Estimates from a network trained on simulations for real and hypothetical materials.

| formula | symmetry | theory | remark | top zone-centre optical mode [cm^-1] |
|---|---|---|---|---|
| monoclinic PrLi<sub>4</sub>S<sub>4</sub> | C2/m, no. 12 | ML-r2SCAN | without LO-TO splitting | 451 |
| triclinic ordered MgAg<sub>2</sub>SnTe<sub>0.5</sub>S<sub>3.5</sub> | P-1, no. 2 | ML-r2SCAN | without LO-TO splitting | 368 |
| hexagonal ordered MnSb<sub>0.5</sub>As<sub>0.5</sub> | P-6m2, no. 187 | ML-r²SCAN+rVV10 | without LO-TO splitting | 232 |
| monoclinic GeMo<sub>2</sub>Pt<sub>3</sub>O<sub>12</sub> | P2<sub>1</sub>/m, no. 11 | ML-HSE06 | without LO-TO splitting | 890 |
| monoclinic ordered In<sub>0.5</sub>Ga<sub>1.5</sub>O<sub>3</sub> | Cm, no. 8 | ML-r²SCAN+U | without LO-TO splitting | 765 |
| tetragonal Co<sub>5</sub>Ta<sub>4</sub>Sb<sub>5</sub> | I-4, no. 82 | ML-r2SCAN | without LO-TO splitting | 294 |
| cubic CuSr<sub>5</sub>Ba<sub>2</sub>SeO<sub>11</sub> | Fm-3m, no. 225 | ML-HSE06 | without LO-TO splitting | 662 |
| orthorhombic Ni<sub>2</sub>Gd<sub>2</sub>O<sub>5</sub> | Pbam, no. 55 | ML-r²SCAN+U | without LO-TO splitting | 662 |